ML-r2SCAN+rVV10 on a learned potential's paths gives Li migration by the vacancy mechanism in KLiTe (space group P4/nmm) (charge: 1, path: the easiest) a migration barrier of 0.6 eV.